Na2AuIF8 (space group Immm) by ML-r2SCAN shifted to the HSE06 gap -> direct absorption coefficient at 589 nm 0.0 per μm
SrIr₂I₄Br₂F₂ (space group P2₁/m) by ML-r2SCAN+rVV10 -> cohesive energy with SOC 3.43 eV/atom
Cs₂RbBi₆Pd₆ (space group Fm-3m) by ML-r²SCAN -> cohesive energy with SOC 2.82 eV/atom
LaGaOTe2 (space group C2/m) by ML-r²SCAN -> second-order elastic constant C13 28 GPa
C₂₈H₃₄N₄ (space group P-1) by ML-r2SCAN+rVV10 shifted to the HSE06 gap -> direct absorption onset at α = 10 μm⁻¹ 3.89 eV
Mg3Cu4Zn2 (space group C2/m) by ML-r²SCAN -> imaginary part of the interband dielectric function at 0.75 eV 46.8
LiMg₃AuSe (space group R-3m) by ML-r²SCAN -> LSPR quality factor −ε′/ε″ (λ = 633 nm) 0.62
AlBi₃W₂O₁₂ (space group P4₂/mnm) by ML-r2SCAN + spin-orbit coupling -> spin-splitting energy ΔE (CB) 0.0 meV
Ir₂Ti₄O₁₁ (space group C2/m) by ML-r2SCAN shifted to the HSE06 gap -> predicted onset energy in excess of the band gap Eg 0.181 eV
SrIrS (space group I222) by ML-r²SCAN -> atomisation energy per atom 5.14 eV/atom
Mg₈ScTa₆Cu₄Mo (space group I4/mmm) by ML-r²SCAN -> ρλ product along the least favorable axis 40.6 ×10⁻¹⁶ Ω m²
TiAl₃/Ge(110) contact by ML-r2SCAN with HSE06 band edges (remark: this method failed a lab check) -> p-type Schottky barrier height 0.15 eV